crystal & space group & case & functional & work function [eV] \\
\hline
Sc2S & Pmna & (010) surface & ML-r2SCAN+D4 & 3.34 \\